Values estimated by a neural network.

formula & method & W$_{ad}$ (unrelaxed) [J/m^2] \\
\hline
NbC (100)/1L GaTe contact & ML-r2SCAN+rVV10 & 0.52 \\